Predictions of a model fitted to DFT

| crystal | space group | theory | electron DOS mass mde [m₀] |
|---|---|---|---|
| AuMoO4Br | No. 129 | ML-r²SCAN+U | 4 |
| Sr2Ga2O5 | No. 61 | ML-r²SCAN | 0.4 |
| Rb2NaCeFe3Br15 | No. 8 | ML-r²SCAN+U | 15 |
| C27H34N6RuSn3 | No. 146 | ML-r²SCAN+rVV10 | 7 |
| Cs12In4Sn2Bi3As3 | No. 187 | ML-r²SCAN+rVV10 | 0.5 |
| Hg2AsCl2 | No. 12 | ML-r²SCAN+rVV10 | 0.4 |
| MgNBr3 | C2 | ML-r²SCAN+rVV10 | 5 |
| CsMnF3 | No. 221 | ML-r²SCAN+U | 0.5 |
| weberite-type Ag2CoGaF7 | - | ML-r²SCAN+U+rVV10 | 0.5 |
| Rb2Cr2UTe6 | C2/m | ML-r²SCAN+rVV10 | 1.7 |
| PbCuCrS3 | No. 62 | ML-r²SCAN+rVV10 | 2.5 |
| Ba2Er(BO3)2Cl | No. 11 | ML-r²SCAN | 1.2 |
| RbLi6(ScO3)2F | No. 62 | ML-r²SCAN | 2.2 |
| BiFe2AlO6 | No. 15 | ML-r²SCAN+U | 4 |
| Sr2AlO3I | No. 129 | ML-r²SCAN | 0.7 |
| K4Sr3Ca3Pu2O12 | C2/c | ML-r²SCAN | 12 |
| Er2CuGe4O12 | P-1 | ML-r²SCAN | 8 |
| ordered Bi2Te1.5S1.5 | No. 8 | ML-r²SCAN | 0.26 |
| CsBa2Y2F11 | No. 139 | ML-r²SCAN | 0.6 |
| Tl2NaBiBr6 | No. 225 | ML-r²SCAN+rVV10 | 1.0 |
| SrBeCl4 | No. 14 | ML-r²SCAN | 0.5 |
| B8H18Si2 | No. 14 | ML-r²SCAN+rVV10 | 3 |
| K2MnCl4 | No. 121 | ML-r²SCAN+U+rVV10 | 0.9 |
| CaSeO4 | No. 62 | ML-r²SCAN | 0.6 |